{"compound": "Y2Mg4Sn3Se", "space_group": "R-3m", "method": "ML-r²SCAN", "volume [Å³/atom]": 26}
{"compound": "Ti4Mn3Si4Pt", "space_group": "P-62m", "method": "ML-PBEsol", "volume [Å³/atom]": 13}
{"compound": "Sc2TiPd3", "space_group": "P4/mmm", "method": "ML-r²SCAN", "volume [Å³/atom]": 17}
{"compound": "Br₂Li₁₃N₅O₁₅RhS", "space_group": "P1̄", "method": "ML-r2SCAN+rVV10", "volume [Å³/atom]": 11}
{"compound": "AsScTi₂", "space_group": "I4̄2m", "method": "ML-r²SCAN", "volume [Å³/atom]": 18}
{"compound": "CCr₈", "space_group": "P3̄m1", "method": "ML-r²SCAN", "volume [Å³/atom]": 12}
{"compound": "CuSbTe₂", "space_group": "R3m", "method": "ML-PBEsol", "volume [Å³/atom]": 27}
{"compound": "Ca2Pt7Ga", "space_group": "P-4m2", "method": "ML-r²SCAN", "volume [Å³/atom]": 18}